Surrogate-model predictions.

| crystal | symmetry | theory | CIELAB lightness |
|---|---|---|---|
| La$_2$Ir$_3$Pb$_5$ | No. 72 | ML-r²SCAN | 74.2 |
| Y$_3$Hf$_3$Ga$_6$Pt$_4$ | No. 160 | ML-r²SCAN | 76.3 |
| BaMg$_3$Pd$_2$ | No. 191 | ML-r²SCAN | 84.9 |
| NiSbAs | P213 | ML-r²SCAN | 83.1 |
| GdNb$_2$VFe$_5$ | No. 87 | ML-r²SCAN | 79.6 |
| Ti2NiPd6 | Fmmm | ML-r²SCAN | 81.5 |
| Ir$_4$Sn$_3$Sb | No. 10 | ML-r²SCAN | 78.4 |
| Ca$_3$La$_2$Ni$_5$Ge$_4$ | No. 174 | ML-r²SCAN | 76.4 |
| NbInSn$_4$Rh$_2$Au$_2$ | No. 194 | ML-r²SCAN+rVV10 | 79.8 |
| Mn$_2$IrGe | No. 11 | ML-r²SCAN | 76.3 |
| Cu$_4$Ni$_8$Pd$_9$ | No. 143 | ML-r²SCAN | 84.6 |
| CaLa$_2$GaO | No. 123 | ML-r²SCAN+rVV10 | 78.7 |
| Zr2MgGa | P4/mmm | ML-r²SCAN | 76.6 |
| SrNi$_3$B | No. 36 | ML-r²SCAN | 78.7 |
| MgSbIn5 | P4/mmm | ML-r²SCAN | 92.9 |
| IrCa5Zn4 | P4/mmm | ML-r²SCAN | 79.1 |
| Sc$_3$Si | No. 221 | ML-r²SCAN | 74.9 |
| LaScPt2Si | I-4m2 | ML-r²SCAN | 73.9 |
| Pd$_8$InP$_2$ | No. 12 | ML-r²SCAN | 79.0 |
| GeSi2As4 | P-42m | ML-r²SCAN | 69.6 |
| Cu$_2$Ca$_3$Ga$_9$ | No. 71 | ML-r²SCAN | 83.1 |
| MnTa$_4$Se$_8$ | No. 194 | ML-r²SCAN | 64.9 |
| La$_6$RhPd$_5$ | No. 71 | ML-r²SCAN | 77.2 |
| Ni3Ru2RhSe6 | P-4m2 | ML-r²SCAN+rVV10 | 76.6 |